Estimated by a model fitted to DFT

Within ML-predicted r2SCAN+rVV10, Fm-3m Co2MnGa(100) on I4/mmm VNi3(101) is found to have a W<sub>sep</sub> of 5.39 J m-2.
Within ML-predicted r2SCAN+rVV10, Pm-3m VTc(110) on Fd-3m Si(110) (remark: this method failed a lab check: work of separation) is found to have a W<sub>sep</sub> of 4.11 J m-2.
Within ML-predicted r2SCAN+rVV10, Im-3m Mo (111) on I4/mmm VNi<sub>3</sub> (101) is found to have a W<sub>sep</sub> of 5.74 J m-2.
Within ML-predicted r2SCAN+rVV10, P2<sub>1</sub>/m Pt<sub>6</sub>Si<sub>5</sub> (001) on P6<sub>3</sub>/mmc Nb<sub>2</sub>GaC (0001) is found to have a W<sub>sep</sub> of 4.57 J m-2.
Within ML-predicted r2SCAN+rVV10, P4/mmm TiAlN<sub>2</sub> (001) [rock salt (100)] on Fm-3m NaBr (110) (remark: this method failed a lab check: work of separation) is found to have a W<sub>sep</sub> of 0.56 J m-2.
4H SiC (10-10) on P-3m1 MgBe<sub>2</sub>N<sub>2</sub> (0001) was studied in ML-predicted r2SCAN+rVV10, where its W<sub>sep</sub> equals 2.75 J m-2.
Pm-3m ThRh<sub>3</sub> (100) on Pnnm CaCl<sub>2</sub> (010) was studied in ML-predicted r2SCAN+rVV10 (remark: this method failed a lab check: work of separation), where its W<sub>sep</sub> equals 0.91 J m-2.
I4<sub>1</sub>/a SrAu<sub>2</sub>O<sub>4</sub> (112) on P6<sub>3</sub>mc CdS (10-10) was studied in ML-predicted r2SCAN+rVV10, where its W<sub>sep</sub> equals 1.09 J m-2.